| formula | space group | functional | birefringence at long wavelengths |
|---|---|---|---|
| Y2Ni2O5 | P21/m | ML-r2SCAN+U shifted to the HSE06 gap | 0.07 |